# A fitted model's guesses

When Ba5Y2Sn2O11F2 (space group I4/mmm) is calculated with ML-HSE06, the predicted bandgap is 4.76 eV.
When Cs4V2S7 (space group C2/m) is calculated with ML-DD-r2SCANH with spin-orbit coupling, the predicted bandgap is 2.77 eV.
We ran ML-DD-RSH-CAM with spin-orbit coupling on Dy2ZrS5 (space group Pnma) (remark: 4f levels left out) and found that its predicted bandgap is 2.10 eV.
When BaBeI4 (space group I4_1/a) is calculated with ML-HSE06, the predicted bandgap is 4.35 eV.
When NaCeTi9S18 (space group P63/mcm) is calculated with ML-HSE06, the predicted bandgap is 0.00 eV.
When Y2Ni12Si7 (space group P-6) is calculated with ML-HSE06, the predicted bandgap is 0.00 eV.
We ran ML-HSE06 on CoIrTaO6 (space group P4_2nm) and found that its predicted bandgap is 1.20 eV.
We ran ML-HSE06 on NiFe2SiO6 (space group Pnma) and found that its predicted bandgap is 3.26 eV.